Machine-learning estimates, not calculations

1. Pb(001) on SiC(110) (zinc blende structure): ML-r2SCAN+rVV10 (remark: this method failed its lab check) work of interfacial separation per unit area 1.4 J m-2
2. hexagonal C(0001)/tetragonal Mo5Ge3(110) junction: ML-r2SCAN+rVV10 interface separation energy 0.5 J m-2